Compound, Space group, System, Method, Remark, Result
"ZnTe0.625S0.375/InP heterojunction, (001) orientation, at the in-plane lattice constant of InP", -, -, ML-HSE06 + spin-orbit coupling, this method failed a lab check, barrier height for electrons going from ZnS0.375Te0.625 to InP -0.63 eV
Ce8Mn3Re13B21, Pmc21, -, ML-HSE06, -, estimated VBM–CBM gap 0.00 eV
ordered Hg0.75Zn0.25S, P-43m, -, ML-r²SCAN, -, optical permittivity ε_opt 8.6
BaTb2ZnO5, Pnma, "(001) surface, from the bulk band edges", ML-HSE06, 4f levels left out, E_vac − E_VBM 4.69 eV
cobalt copper palladium selenide (CoCuPd2Se4), Pc, -, ML-r²SCAN, -, estimated VBM–CBM gap 0.00 eV
hafnium nickel phosphide (HfNi4P2), P42/mnm, -, ML-r²SCAN, -, estimated VBM–CBM gap 0.00 eV
Y in Ti at 550 K, -, -, ML-r²SCAN, -, GB segregation free energy -0.27 eV
RhGaSr2Fr3IO6, C2/c, -, ML-HSE06, -, estimated VBM–CBM gap 2.91 eV
"Fe–Si–B metallic glass (80 at.% Fe, 11 at.% Si and 9 at.% B)", -, -, ML-r²SCAN, a learned potential made the glass, formation energy E_f 0.00 eV/atom
"film of crystalline WV on amorphous HfSiO4, with 2 O/nm² at the interface", -, -, ML-r²SCAN, a learned potential made the glass, unrelaxed interfacial separation energy per unit area 1.92 J m-2
Sn, I41/amd, dilute Sc solute, ML-r²SCAN, -, solution energy E_sol (elemental solute reference) -0.62 eV
LuOI in bilayer form, -, -, ML-r2SCAN+rVV10, this method failed a lab check, reversible work of separation per unit interface area 0.265 J m-2
amorphous Ge40Zn39Co21 oxide, -, -, ML-r²SCAN, a learned potential made the glass, ε(0) 10.7
intermetallic Mg4In7Sn5Bi7, Cm, -, ML-r2SCAN+rVV10, -, Drude plasma energy ħΩ_p 2.56 eV
intermetallic Mn2Ir, Cmcm, -, ML-r²SCAN, without LO-TO splitting, highest-frequency Γ mode without LO–TO splitting 256 cm^-1
Y4Sb3O, I-42d, (312) surface, ML-r²SCAN, -, workfunction 3.46 eV